Neither calculated nor measured, every value below is a machine-learned model's estimate of what the named method would find. Some random noise has been added.

Applied to a pair of adjacent defects in zinc-blende InP comprising vanadium occupying one In site and the Ga-on-In substitution, ML-predicted HSE06 gives the pairing energy (isolated neutral defects minus neutral pair, positive if bound) as about 0.3 eV.
The ML-predicted HSE06 result for the binding energy (cost of moving the two defects far apart, all species neutral) of the 1NN complex of an interstitial Ta atom with substitutional Cu on the Be site in wurtzite BeO is about 7.1 eV.
Our ML-predicted HSE06 estimate of the neutral complex binding energy for the F-on-S substitution and the Li_Mo substitutional defect on neighbouring sites in bulk 2H-MoS2 is about 2.1 eV.
For C at a site normally held by O as a nearest neighbour of Cu at an interstitial site in tetragonal SrTiO3, the ML-predicted HSE06 neutral-state binding energy is 3.4 eV.
If you need the pair dissociation energy (energy needed to split the neutral pair into isolated neutral defects) for a complex of an interstitial H atom and a single P atom replacing O at nearest-neighbour separation in rutile GeO2, ML-predicted HSE06 gives 1.9 eV.
With ML-predicted HSE06, the complex binding energy (sum of the two neutral formation energies minus that of the neutral pair) for zinc-blende ZnSe containing the Te-on-Se substitution and one Sr atom in place of a host Zn atom as nearest neighbours is about 0.4 eV.
Using ML-predicted HSE06, we find that the defect-defect binding energy for an extra Ru atom between lattice sites and substitutional Cl on the C site side by side in SiC (P63mc) (remark: all defects neutral) is 2.3 eV.
The entry for one Pt atom in place of a host Al atom with Cl occupying one N site as its nearest neighbour in wurtzite AlN records the ML-predicted HSE06 neutral-pair binding energy as 2.6 eV.
Based on ML-predicted HSE06, the binding energy (drop in energy from two distant neutral defects to one neutral pair) for the product of an interstitial Cu atom falling into the V_Sr defect in SrTiO3 is estimated at 4.93 eV.
We consider Bi on the F sublattice immediately neighbouring substitutional Sc on the Ca site in CaF2, for which the ML-predicted HSE06 pair stabilization energy (energy saved by combining two neutral defects into a neutral complex) is 4.4 eV.
The binding energy obtained with ML-predicted HSE06 for a defect pair in CaF2 with the Bi-on-F substitution next to Sn substituting for Ca (remark: all defects neutral) is 4.8 eV.
The ML-predicted HSE06 number for the defect-pair binding energy of the Te_O substitutional defect as a nearest neighbour of the Sb-on-O substitution in ZrSiO4 (remark: all defects neutral) is 1.6 eV.
Next is a pair of adjacent defects in wurtzite ZnO comprising one Sn atom in place of a host Zn atom and an empty O lattice site, where ML-predicted HSE06 puts the binding energy (separated minus paired, all defects neutral) at about 1.4 eV.
The defect binding energy (pair and separate parts all uncharged, positive means bound) obtained with ML-predicted HSE06 for the first-neighbour pair formed by the V_O defect and Co at an interstitial site in bixbyite Sc2O3 is about 2.4 eV.
For tetragonal SrTiO3 with the W interstitial sitting right next to the Mo_Ti substitutional defect, the neutral-pair binding energy (positive when the pair is more stable than its separate neutral parts) at the ML-predicted HSE06 level of theory is about 2.9 eV.
Q: What is the ML-predicted HSE06 complex binding energy (sum of the two neutral formation energies minus that of the neutral pair) for Te at a site normally held by N immediately neighbouring one Hf atom in an interstitial position in GaN? A: -0.6 eV.
The ML-predicted HSE06 data give the binding energy for the Ta-on-Si substitution and one Zn atom in place of a host Si atom on neighbouring sites in hafnon, HfSiO4 (remark: all defects neutral) as 5.1 eV.
In ML-predicted HSE06, the pair stabilization energy (energy saved by combining two neutral defects into a neutral complex) associated with the Nb_i defect next to Ba at a site normally held by Al in Al2O3 (C2/m) is 6.1 eV.
